Na2LaNbO5 [P4/nmm] by ML-TASK → estimated band gap 4.64 eV
Rb2BaSrAg2Br8 [P2_1] by ML-r2SCAN+rVV10 → estimated band gap 3.24 eV
MnIBr2 [Cm] by ML-r2SCAN+U+rVV10 → estimated band gap 0.00 eV
Cu3GaTe4 [R3m] by ML-r2SCAN+rVV10 → estimated band gap 0.00 eV
Co2NiGe6 [Pmmn] by ML-r²SCAN → estimated band gap 0.00 eV
ZnNiS2 [Cmc2_1] by ML-r²SCAN → estimated band gap 0.32 eV
Ni5Pt6Sn [C2/m] by ML-r²SCAN → estimated band gap 0.00 eV
La4Zn3Ge [Imm2] by ML-r2SCAN+rVV10 → estimated band gap 0.00 eV
Ca2YPaN4 [P2/m] by ML-r²SCAN → estimated band gap 1.35 eV
La4Ti6Se10S5 [Imm2] by ML-r2SCAN+rVV10 → estimated band gap 0.00 eV
Tb2MgPt2 [P4/mbm] by ML-r²SCAN (remark: 4f levels left out) → estimated band gap 0.00 eV
Mn2CrH4Br [P1] by ML-r2SCAN+rVV10 → estimated band gap 0.69 eV
Ca11ThC24 [Pm] by ML-r²SCAN → estimated band gap 0.00 eV
Sr3CaGa2 [Cmcm] by ML-PBEsol → estimated band gap 0.00 eV
V6MnNi [C2/c] by ML-r²SCAN → estimated band gap 0.00 eV
Ti8C4N3 [C2/m] by ML-r2SCAN+rVV10 → estimated band gap 0.00 eV
AlOF [Pmmn] by ML-r²SCAN → estimated band gap 6.73 eV
Li9Ca7Ta3InN13 [C2/c] by ML-r²SCAN → estimated band gap 2.26 eV
Mg3MnO4 [I4/mmm] by ML-r2SCAN+U → estimated band gap 2.84 eV
KBaMg4Ti4V2N12 [P3m1] by ML-r²SCAN → estimated band gap 0.00 eV
MnPuO4 [Cmmm] by ML-r2SCAN+U → estimated band gap 0.00 eV
Sr2FeNiH6 [P-6m2] by ML-r²SCAN → estimated band gap 0.58 eV
K3ZnNiO8 [Cmc2_1] by ML-r2SCAN+U → estimated band gap 1.16 eV
Th5CSb3 [P6_3/mcm] by ML-r²SCAN → estimated band gap 0.00 eV